{"formula": "GdScWO₆", "sg": "Pna2₁", "case": "Liᵢ, in the growth that favours it most", "xc": "ML-r2SCAN with HSE06 band edges", "remark": "further charges may be stable", "formation energy with the Fermi level at midgap [eV]": -0.48}
{"formula": "KCdSb", "sg": "P4/nmm", "case": "K vacancy, in the growth that favours it most", "xc": "ML-r2SCAN+rVV10 with HSE06 band edges", "remark": "further charges may be stable", "formation energy with the Fermi level at midgap [eV]": 0.40}
{"formula": "Ba₂Sn", "sg": "Pnma", "case": "Al_Sn, in the growth that favours it most", "xc": "ML-r2SCAN with HSE06 band edges", "remark": "further charges may be stable", "formation energy with the Fermi level at midgap [eV]": 0.49}
{"formula": "CaBi2O4", "sg": "C2/c", "case": "Ga on Ca's site, in the growth that favours it most", "xc": "ML-r2SCAN with HSE06 band edges", "remark": "further charges may be stable", "formation energy with the Fermi level at midgap [eV]": 0.43}
{"formula": "LaYTe₃", "sg": "Cmcm", "case": "V_La, in the growth that favours it most", "xc": "ML-r2SCAN+rVV10 with HSE06 band edges", "remark": "further charges may be stable", "formation energy with the Fermi level at midgap [eV]": 1.82}
{"formula": "niobium trisulphide (NbS₃)", "sg": "P1̄", "case": "C_S, in the growth that favours it most", "xc": "ML-r2SCAN+rVV10 with HSE06 band edges", "remark": "further charges may be stable", "formation energy with the Fermi level at midgap [eV]": 2.19}
{"formula": "Ba₈Al₁₀O₅(BO₃)₁₂", "sg": "P1̄", "case": "Mn_Ba, in the growth that favours it most", "xc": "ML-r2SCAN with HSE06 band edges", "remark": "further charges may be stable", "formation energy with the Fermi level at midgap [eV]": 1.29}
{"formula": "La3Au3Bi4", "sg": "I-43d", "case": "O on Bi's site, in the growth that favours it most", "xc": "ML-r2SCAN+rVV10 with HSE06 band edges", "remark": "further charges may be stable", "formation energy with the Fermi level at midgap [eV]": 3.49}